Estimates, from a fitted model

For each compound: ML-estimated thermal conductivity λ [W/m·K]; ML-estimated Young modulus [GPa]
B₄Cr₃DyO₁₂, 6.7 227
Fe2NiAg2Se5, 1.39 47.8
CaGeMgO₄, 3.68 128
NaLaIr2O6, 2.93 151
B₂ClF₁₂Li₂Rb, 1.15 21.8
Lu₂NiSe₄ (lutetium nickel selenide) (C2/m, No. 12), 1.54 77
GeIr2O6 (Cc), 18.4 252
BaAl2SiS6, 1.08 58
Sr₂NbFeO₆ (strontium niobium iron oxide), 3.41 196
SmInSb₂ (samarium indium antimonide), 13.1 75
As₂GeMg, 8.4 71
BaZn₃Se₄ (barium zinc selenide), 1.18 63
ZnWCl8, 1.20 18.6
ZrCo₀.₈Ni₀.₂Sb (zirconium cobalt nickel antimonide), 10.4 198
Ca₈Ho₅Nd₃O₁₄P₄, 1.68 145
MgSeO4, 5.2 111